Machine-learning estimates, not calculations

Formula	Functional	Remark	Result
tetragonal TiAlN2(001) [rock salt (100)]/trigonal La2O2S(0001) stack	ML-estimated r²SCAN+rVV10	this method failed a lab check: work of separation	work per unit area to separate the interface into two free surfaces 1.46 J/m^2
orthorhombic Sr3GeO(100)/cubic Ca3SnO(110) stack	ML-estimated r²SCAN+rVV10	-	work per unit area to separate the interface into two free surfaces 1.78 J/m^2
B-terminated MgB2(10−14)–Cr(110) interface	ML-estimated r²SCAN+rVV10	this method has passed no lab check, and failed one on pairs that react	reversible work per unit area to separate the interface into two free surfaces 3.03 J/m^2
tetragonal Sn(110)/cubic LaH2(110) stack	ML-estimated r²SCAN+rVV10	-	work per unit area to separate the interface into two free surfaces 1.43 J/m^2
cubic LaMg2(100)/cubic Mg3NF3(100) stack	ML-estimated r²SCAN+rVV10	this method failed a lab check: work of separation	work per unit area to separate the interface into two free surfaces 1.05 J/m^2
hexagonal Pm(0001)/hexagonal Ti2AlC(0001) stack	ML-estimated r²SCAN+rVV10	-	work per unit area to separate the interface into two free surfaces 2.85 J/m^2
P-31m CaSb2O6(10-12) on Fm-3m KBr(100)	ML-estimated r²SCAN+rVV10	-	work per unit area to separate the interface into two free surfaces 0.46 J/m^2
cubic V3Sb(111)/cubic Na(111) stack	ML-estimated r²SCAN+rVV10	-	work per unit area to separate the interface into two free surfaces 1.19 J/m^2
cubic ThSe(100)/cubic BaSe(100) stack	ML-estimated r²SCAN+rVV10	this method failed a lab check: work of separation	work per unit area to separate the interface into two free surfaces 0.38 J/m^2
orthorhombic PtSi(100)/TaN(10-10) (P-62m) stack	ML-estimated r²SCAN+rVV10	-	work per unit area to separate the interface into two free surfaces 3.47 J/m^2
hexagonal VB2(10-11)/hexagonal Ho(0001) stack	ML-estimated r²SCAN+rVV10	-	work per unit area to separate the interface into two free surfaces 3.59 J/m^2
cubic HoS(100)/trigonal Er2O2Se(01-11) stack	ML-estimated r²SCAN+rVV10	this method failed a lab check: work of separation	work per unit area to separate the interface into two free surfaces 1.38 J/m^2